Within ML-DFT-r2SCAN, InLaN2 (Pnma) is found to have an electronic permittivity of 8.
Within ML-DFT-HSE06, CdCuSe2O6 (C2/c) is found to have an electronic permittivity of 3.5.
Ba3SrSc2SO10 (C2/m) was studied in ML-DFT-r2SCAN, where its electronic permittivity by r2SCAN equals 4.0.
Within ML-DFT-r2SCAN, SnCaBa (Pnma) is found to have an electronic permittivity of 14.
KGdSiGeBi2S9 (P2_1) was studied in ML-DFT-HSE06, where its electronic permittivity equals 5.9.
Within ML-DFT-HSE06, Pb2HgO2Cl2 (C2/m) is found to have an electronic permittivity of 4.8.
In6CdZn2Mn3O18 (P2_1/c) was studied in ML-HSE06, on the structure from r2SCAN+U, where its electronic permittivity in HSE06 equals 5.2.
Within ML-DFT-r2SCAN, Bi2HoO4Cl (P4_2/n) is found to have an electronic permittivity of 5.0.
Within ML-DFT-r2SCAN, Ba3FeO4 (I4/mmm) is found to have an electronic permittivity of 4.6.
Within ML-DFT-HSE06, Na3SrCO7P (P2_1/m) is found to have an electronic permittivity of 2.3.
Sn2Ba3O7 (I4/mmm) was studied in ML-DFT-r2SCAN, where its electronic permittivity by r2SCAN equals 4.1.
Within ML-DFT-r2SCAN, C4H6N4O (P2_1/c) is found to have an electronic permittivity by r2SCAN of 2.7.
FeGeF4 (C2/c) was studied in ML-r2SCAN+U and HSE06, where its electronic permittivity equals 2.7.
Within ML-r2SCAN+U and HSE06, Pu2Cs2O7 (C2) is found to have an electronic permittivity of 4.0.
LaSr2H7 (P41212) was studied in ML-DFT-HSE06, where its electronic permittivity equals 4.6.
Within ML-DFT-r2SCAN, Zr2LaBaAsO5 (P4/nmm) is found to have an electronic permittivity of 6.7.
Ra3Mn2O8 (Cm) was studied in ML-r2SCAN+U and HSE06, where its electronic permittivity equals 3.7.
Within ML-DFT-r2SCAN, CdIn3Ga3Ag6Hg2S15 (C2/m) is found to have an electronic permittivity by r2SCAN of 7.3.
Na2Ca2UO2S4 (P-1) was studied in ML-DFT-HSE06, where its electronic permittivity equals 4.3.
Within ML-DFT-r2SCAN, Pd2Ga2O7 (Fd-3m) is found to have an electronic permittivity by r2SCAN of 8.
Within ML-DFT-r2SCAN, MgBa4S5 (Cmc2_1) is found to have an electronic permittivity of 4.4.
ordered CdTe0.75S0.25 (R3m) was studied in ML-r2SCAN and r2SCAN+rVV10, where its electronic permittivity equals 7.1.
LiGaAl4Se8 (P-42m) was studied in ML-DFT-r2SCAN, where its electronic permittivity equals 5.4.
Within ML-r2SCANh, Cd3FeTe4 (Amm2) is found to have an electronic permittivity of 7.4.